* Sm₅Fe₂Sr (I4/mcm, no. 140): ML-r2SCAN, quasi-harmonic to first order average linear CTE at 300 K (r2SCAN) 13.9 ×10⁻⁶ K⁻¹
* ScVSn₃ (Pm3̄m, no. 221): ML-r2SCAN, quasi-harmonic to first order average linear CTE at 300 K (r2SCAN) 15.5 ×10⁻⁶ K⁻¹
* Ba₄La₈MoRu₃ (Pmmn, no. 59): ML-r²SCAN average linear thermal expansivity at T = 300 K 12.2 ×10⁻⁶ K⁻¹
* BaMgGe₂Se₄ (Pbca, no. 61): ML-r2SCAN+rVV10, quasi-harmonic to first order average linear CTE at 300 K (r2SCAN) 15.3 ×10⁻⁶ K⁻¹
* La3FeGaS7 (P63): ML-r²SCAN average linear thermal expansivity at T = 300 K 12.0 ×10⁻⁶ K⁻¹
* Ac2HfNb2Cu2O11 (P-1): ML-r²SCAN average linear thermal expansivity at T = 300 K 5.9 ×10⁻⁶ K⁻¹
* Zn₃O₂Se (Pca2₁, no. 29): ML-r2SCAN, quasi-harmonic to first order average linear CTE at 300 K (r2SCAN) 5.7 ×10⁻⁶ K⁻¹
* Y3AlRe8 (P6/mmm): ML-r2SCAN, quasi-harmonic to first order average linear CTE at 300 K (r2SCAN) 5.8 ×10⁻⁶ K⁻¹
* Mg₂Cu₃Al (P6₃/mmc, no. 194): ML-r2SCAN, quasi-harmonic to first order average linear CTE at 300 K (r2SCAN) 15.5 ×10⁻⁶ K⁻¹
* W₆Y₆C (Fd3̄m, no. 227): ML-r²SCAN average linear thermal expansivity at T = 300 K 6.6 ×10⁻⁶ K⁻¹
* CeO₂ (P2₁/c, no. 14): ML-r²SCAN average linear thermal expansivity at T = 300 K 8.7 ×10⁻⁶ K⁻¹
* GdTiTaO6 (P312): ML-r2SCAN, quasi-harmonic to first order average linear CTE at 300 K (r2SCAN) 6.6 ×10⁻⁶ K⁻¹
* Ba₂TaN₃ (C2/c, no. 15): ML-r²SCAN average linear thermal expansivity at T = 300 K 10.3 ×10⁻⁶ K⁻¹
* BiSb (R3m, no. 160): ML-r2SCAN+rVV10, quasi-harmonic to first order average linear CTE at 300 K (r2SCAN) 11.4 ×10⁻⁶ K⁻¹
* Zr3C (Immm): ML-r2SCAN, quasi-harmonic to first order average linear CTE at 300 K (r2SCAN) 5.9 ×10⁻⁶ K⁻¹
* Dy6WO12 (R-3): ML-r²SCAN average linear thermal expansivity at T = 300 K 7.8 ×10⁻⁶ K⁻¹
* CrIr₃ (Pm3̄m, no. 221): ML-r²SCAN average linear thermal expansivity at T = 300 K 7.2 ×10⁻⁶ K⁻¹
* La₂Fe₂C₃ (C2/m, no. 12): ML-r2SCAN, quasi-harmonic to first order average linear CTE at 300 K (r2SCAN) 7.7 ×10⁻⁶ K⁻¹
* MoGa₂ (P6₂22, no. 180): ML-r²SCAN average linear thermal expansivity at T = 300 K 10.5 ×10⁻⁶ K⁻¹
* ordered ZnTe₀.₅S₀.₅ (P4̄m2, no. 115): ML-r2SCAN+rVV10 average linear thermal expansivity at T = 300 K 7.9 ×10⁻⁶ K⁻¹
* AcCoTeO₆ (P6₃22, no. 182): ML-r2SCAN, quasi-harmonic to first order average linear CTE at 300 K (r2SCAN) 4.0 ×10⁻⁶ K⁻¹
* La₄MnOSe₆ (P6₃mc, no. 186): ML-r²SCAN average linear thermal expansivity at T = 300 K 14.0 ×10⁻⁶ K⁻¹
* V₂O₅ (Pmmn, no. 59): ML-r2SCAN+rVV10 average linear thermal expansivity at T = 300 K 12.4 ×10⁻⁶ K⁻¹
* Y₃BeFe₃C₅ (P31m, no. 157): ML-r2SCAN, quasi-harmonic to first order average linear CTE at 300 K (r2SCAN) 7.1 ×10⁻⁶ K⁻¹